Estimated by a model fitted to DFT

* Si-terminated RuSi (111)/Ni (111) interface: estimated r2SCAN+rVV10 (remark: this method has passed no lab check, and failed one on pairs that react) ideal work of separation (W<sub>sep</sub>) 4.02 J m-2
* trigonal MgBr<sub>2</sub> (0001) covered by orthorhombic GeSe (100): estimated r2SCAN+rVV10 separation work 0.23 J m-2
* AlN (10−10)/Sr (001) interface: estimated r2SCAN+rVV10 (remark: this method failed its lab check) ideal work of separation (W<sub>sep</sub>) 1.42 J m-2
* SnSe (100) (Pnma) covered by orthorhombic P (010): estimated r2SCAN+rVV10 separation work 0.37 J m-2